Machine-learning estimates, not calculations

We ran estimated HSE06 on Cu at an interstitial site as a nearest neighbour of a single O interstitial in monoclinic HfO2 [P21/c] (remark: shallow levels aren't counted) and found that its transition level above valence band (0/-1) is 2.96 eV.